Within ML-HSE06 + spin-orbit coupling, the In$_{0.3125}$Ga$_{0.6875}$As$_{0.125}$Sb$_{0.875}$–Ge heterointerface, pseudomorphic on GaAs(110) (remark: this method failed a lab check) is found to have a band offset VBM(first layer) − VBM(second layer) of 0.59 eV.
Ho3ZrGa3Au (Cmcm) was studied in ML-r²SCAN, where its elastic shear modulus equals 48.2 GPa.
The (0001) facet of Ta$_{3}$Mg$_{5}$N$_{8}$ (R$\bar{3}$m, No. 166) was studied in ML-RPBE, where its RPBE adsorption energy of H$_{2}$O equals -1.06 eV.
Within ML-r2SCAN+U+rVV10, Ru$_{3}$CoMn$_{8}$La$_{4}$O$_{24}$ (Cmmm, No. 65) is found to have an estimated energy gap of 0.00 eV.
Neutral v$_{Li}$ in Ga$_{3}$LiP$_{2}$Se$_{2}$ (P$\bar{4}$m2, No. 115) (Li-rich growth conditions) was studied in ML-r2SCAN+rVV10, where its formation energy equals 2.59 eV.
Within ML-r2SCAN+U+rVV10, MnK$_{2}$Br$_{5}$ (P4/mmm, No. 123) is found to have an effective mass of holes of 1.18 m0.
The (001) facet of Cu$_{8}$Al$_{2}$Mg$_{3}$O (P2, No. 3) was studied in ML-r²SCAN, where its electron work function equals 4.19 eV.
TiSc$_{3}$N$_{4}$ (Cmmm, No. 65) was studied in ML-r²SCAN, where its room-temperature resistivity equals 14.8 uOhm cm.
Within ML-r2SCAN+rVV10, amorphous Ge$_{8}$Te$_{81}$S$_{11}$ (remark: a learned potential made the glass) is found to have a Young modulus of 19.0 GPa.
Within ML-r2SCAN+rVV10, amorphous Si64B36 oxynitride with 59% N (remark: a learned potential made the glass) is found to have a formation energy per atom of -1.65 eV per atom.
The (100) facet of SnMgP$_{2}$ (P$\bar{4}$m2, No. 115) was studied in ML-r2SCAN+rVV10, where its VBM depth below vacuum equals 5.54 eV.
IrVSe$_{4}$ (Pmn2$_{1}$, No. 31) was studied in ML-HSE, where its estimated energy gap equals 0.20 eV.
Within ML-r2SCAN+rVV10, Bi$_{2}$Ag$_{3}$Tl$_{2}$LiBr$_{12}$ (P1, No. 1) is found to have an electron effective mass m* of 1.16 m0.
Within ML-r²SCAN, Zn$_{4}$Li$_{2}$O$_{5}$ (I$\bar{4}$, No. 82) is found to have an elastic shear modulus of 46.4 GPa.
the SiGe (Ge fraction 0.96875)–Si$_{0.15625}$Ge$_{0.78125}$Sn$_{0.0625}$ heterointerface, pseudomorphic on GaAs(110) was studied in ML-HSE06 + spin-orbit coupling (remark: this method failed a lab check), where its band offset VBM(first layer) − VBM(second layer) equals -0.02 eV.
AlScIF$_{5}$ (I2$_{1}$3, No. 199) was studied in ML-r²SCAN, where its formation energy per atom equals -3.52 eV per atom.